crystal, space group, system, functional, remark, result
Tl4Nb2S11, C2, -, ML-DFT (r2SCAN), -, bulk modulus B_0 16 GPa
rhombohedral Sr2YBi2Ge2, #166, -, ML-r²SCAN+rVV10, -, predicted band-gap energy 0.0 eV
crystalline Ru3Ti/a-SiO2 stack, -, -, ML-DFT (r2SCAN), a learned potential made the glass; this method failed a lab check, effective work function (EWF) 4.4 eV
cubic CaRhCu4, #216, -, ML-DFT (r2SCAN), -, Drude plasma energy ħΩ_p 4.0 eV
Rh (111) deposited on Sn-ended CaSnO3 (010), -, -, ML-r²SCAN+rVV10, this method failed a lab check, W_sep 2.2 J m⁻²
glassy Hf0.42Al0.2Ti0.19La0.19O1.805, -, -, ML-r²SCAN+rVV10, a learned potential made the glass, energy of formation -3.6 eV/atom
Mg3Sn on amorphous HfO2 with 2 O/nm² between them, -, -, ML-DFT (r2SCAN), a learned potential made the glass, W_sep (unrelaxed) 2.7 J m⁻²
K6MnSb5S12, C2, -, ML-evGW0, -, predicted band-gap energy 1.6 eV
hexagonal Ti3GeO4F8, #190, O-on-F antisite (O_F), ML-r²SCAN+rVV10 with HSE06 band edges, further charges may be stable, transition level ε(0/−) measured from the VBM 2.1 eV
monoclinic Ba2ZnO3, #15, La dopant on a Ba site (La_Ba), ML-r²SCAN with HSE06 band edges, further charges may be stable, transition level ε(+/0) measured from the VBM 4.2 eV
Ti2MnRhIr2, R3m, -, ML-DFT (r2SCAN), -, predicted band-gap energy 0.0 eV
a-Ti0.6Zr0.4O2 gate dielectric on 4H-SiC, -, -, ML-r²SCAN with hybrid band edges, a learned potential made the glass; this method failed a lab check, electron injection barrier -0.3 eV
orthorhombic BaYCuTe3, #63, "migration of the Cu vacancy, ion charge: 1, path: the easiest", ML-r²SCAN+rVV10 on a learned potential's paths, -, migration energy 1.4 eV
cubic AgSc2InTe6, #217, -, ML-r²SCAN+rVV10, -, predicted band-gap energy 0.0 eV
orthorhombic ScGa3(BO3)4, #24, -, ML-DFT (r2SCAN), without LO-TO splitting, highest optical phonon frequency at Γ 1337 cm-1
monoclinic Sc4Mg11Si, #11, (10-1)-oriented surface, ML-DFT (r2SCAN), -, surface energy γ 0.9 J m⁻²